Estimates, from a fitted model

For each compound: ML-estimated highest phonon frequency [cm⁻¹]; ML-estimated bulk modulus K [GPa]
PbAl₂SnTiS₇ 513 32.0
Cs₂LiMnB₆N₆ (space group Fm3̄m) 1810 57
NiCs₂C₂ 1819 26.7
Mg₂As₁.₅₈P₀.₄₂O₇ 1112 106
Mo3O (space group P-6m2) 459 270
Cd2Mo3W 271 168
In₀.₉Ga₀.₁AgS₂ 342 54
Sn₂MgO₅ 759 159